Surrogate-model predictions

ML-predicted r2SCAN+rVV10 gives the Al(111)–Ca-terminated CaTiO3(010) interface (remark: this method failed a lab check: a work of adhesion's change between two substrates) a work of separation (WoS) of 1.12 J/m2.